Values estimated by a neural network for real and hypothetical materials (not first-principles results).

With ML-r²SCAN with HSE06 band edges, we obtain for a Pt5Ga3/AlN(000-1) Schottky contact (remark: this method failed a lab check) a barrier height Φ_Bn of 3.0 eV.
Calculations on a ZrSi/GaN(0001) Schottky contact with ML-r²SCAN with HSE06 band edges (remark: this method failed a lab check) yield a barrier height Φ_Bn of 0.7 eV.
With ML-r²SCAN with HSE06 band edges, we obtain for α-FeSi2 on GaSb(110) (remark: this method failed a lab check) a barrier height Φ_Bn of 0.3 eV.
Calculations on an Er5Ga3/InGaP2(110) Schottky contact with ML-r²SCAN with HSE06 band edges (remark: this method failed a lab check; 4f levels left out) yield a barrier height Φ_Bn of 0.7 eV.
Calculations on a NbRh3/AlN(10-10) Schottky contact with ML-r²SCAN with HSE06 band edges (remark: this method failed a lab check) yield a barrier height Φ_Bn of 3.0 eV.
Calculations on NiSb2 on O-terminated diamond(001) with ML-r²SCAN with HSE06 band edges (remark: this method failed a lab check) yield a barrier height Φ_Bn of 3.0 eV.
Calculations on an YPb3/CdZnTe2(001) Schottky contact with ML-r²SCAN with HSE06 band edges (remark: this method failed a lab check) yield a barrier height Φ_Bn of 0.3 eV.
With ML-r²SCAN with HSE06 band edges, we obtain for a Co2Si/Si(111) Schottky contact, with segregated P (remark: this method failed a lab check) a barrier height Φ_Bn of 0.4 eV.
Calculations on a WSi2/diamond(001) Schottky contact with ML-r²SCAN with HSE06 band edges (remark: this method failed a lab check) yield a barrier height Φ_Bn of 4.5 eV.
With ML-r²SCAN with HSE06 band edges, we obtain for a ZrNi3/GaN(000-1) Schottky contact (remark: this method failed a lab check) a barrier height Φ_Bn of 1.0 eV.
With ML-r²SCAN with HSE06 band edges, we obtain for Ru2Si on BeTe(001) (remark: this method failed a lab check) a barrier height Φ_Bn of 2.1 eV.
Calculations on a NiSb/InP(110) Schottky contact with ML-r²SCAN with HSE06 band edges (remark: this method failed a lab check) yield a barrier height Φ_Bn of 0.4 eV.
Calculations on Ti3SiC2 on diamond(111) with ML-r²SCAN with HSE06 band edges (remark: this method failed a lab check) yield a barrier height Φ_Bn of 4.4 eV.
Calculations on a Lu5Si3/Si(111) Schottky contact, with segregated Pt with ML-r²SCAN with HSE06 band edges (remark: this method failed a lab check) yield a barrier height Φ_Bn of 0.2 eV.
With ML-r²SCAN with HSE06 band edges, we obtain for a ScNi2/BAs(001) Schottky contact (remark: this method failed a lab check) a barrier height Φ_Bn of 1.1 eV.
Calculations on an Y5Ge3/Ga2AsP(110) Schottky contact with ML-r²SCAN with HSE06 band edges (remark: this method failed a lab check) yield a barrier height Φ_Bn of 0.9 eV.
Calculations on PdBi2 on diamond(001) with ML-r²SCAN with HSE06 band edges (remark: this method failed a lab check) yield a barrier height Φ_Bn of 4.3 eV.
With ML-r²SCAN with HSE06 band edges, we obtain for CrB on GaAs(001) (remark: this method failed a lab check) a barrier height Φ_Bn of 0.6 eV.
Calculations on a VPt3/AlGaAs2(001) Schottky contact with ML-r²SCAN with HSE06 band edges (remark: this method failed a lab check) yield a barrier height Φ_Bn of 1.0 eV.
With ML-r²SCAN with HSE06 band edges, we obtain for an Ag3In/GaAs(110) Schottky contact (remark: this method failed a lab check) a barrier height Φ_Bn of 0.8 eV.
Calculations on an YIr/GaAs(110) Schottky contact with ML-r²SCAN with HSE06 band edges (remark: this method failed a lab check) yield a barrier height Φ_Bn of 0.5 eV.
With ML-r²SCAN with HSE06 band edges, we obtain for WB on Si(111), with segregated Er (remark: this method failed a lab check; 4f levels left out) a barrier height Φ_Bn of 0.4 eV.
Calculations on a TiNi/AlGaN2(000-1) Schottky contact with ML-r²SCAN with HSE06 band edges (remark: this method failed a lab check) yield a barrier height Φ_Bn of 1.3 eV.
With ML-r²SCAN with HSE06 band edges, we obtain for Ta2AlC on 3C-SiC(001) (remark: this method failed a lab check) a barrier height Φ_Bn of 0.3 eV.